At the ML-r2SCAN level, K3CrH7 (Fmm2) shows a c-axis electron effective mass of 1.28 m0.

According to ML-r2SCAN, GaTa(PO$_4$)$_2$(TeO$_4$) (Cc, No. 9) has a c-axis electron effective mass of 1.43 m0.

At the ML-r²SCAN+rVV10 level, the cesium potassium beryllium antimonide Cs$_2$K$_2$BeSb$_2$ (R$\bar{3}$m, No. 166) shows a c-axis electron effective mass of 0.31 m0.

At the ML-r2SCAN level, the thallium calcium cadmium fluoride Tl$_3$Ca$_2$CdF$_9$ (P$\bar{1}$, No. 2) shows a c-axis electron effective mass of 0.75 m0.

According to ML-r2SCAN, the magnesium gallium scandium sulfide Mg$_2$Ga$_3$ScS$_8$ (R$\bar{3}$m, No. 166) has a c-axis electron effective mass of 0.41 m0.

At the ML-r2SCAN level, BaAgInSe3 (Cmme) shows a c-axis electron effective mass of 0.233 m0.

According to ML-r²SCAN+rVV10, MoNbOF$_9$ (P2$_1$/c, No. 14) has a c-axis electron effective mass of 22.9 m0.

At the ML-r2SCAN level, ScBi$_2$O$_4$I (P4/mmm, No. 123) shows a c-axis electron effective mass of 0.45 m0.